Crystal	Space group	Theory	Optical birefringence
Cs4KNaGa2F12	R-3m	ML-r²SCAN	0.00
CdK2Sn	Cmcm	ML-HSE06	0.94
Ba6PdSe5	C2/m	ML-r2SCAN and r2SCAN+rVV10	0.01
Mg2Ga2PN5	P1	ML-r²SCAN	0.06
BrO4PU	Cmcm	ML-HSE06	0.16
Li2S4SnZn	I-4	ML-HSE06	0.03
C6H6S6	P2_1/c	ML-HSE06	0.42
GeHoKS4	P2_1	ML-r2SCAN and r2SCAN+rVV10	0.31
As2Zn	P4_12_12	ML-r2SCANh, of the electrons alone, at long wavelengths	0.07
BiSnSiPS6	R3	ML-HSE06	0.33
Ag2HgTeI2	Cmc21	ML-r2SCAN and r2SCAN+rVV10	0.15
LaOTe	Cmce	ML-HSE06	0.70
Ba3CaO4	P-62c	ML-r2SCANh, of the electrons alone, at long wavelengths	0.01
MgNiO7P2	P-1	ML-r2SCAN+U and HSE06	0.04
Ga3O6Ru	R-3	ML-r2SCAN and HSE06	0.04
Ca3GaP3	Cmce	ML-r2SCAN and r2SCAN+rVV10	0.12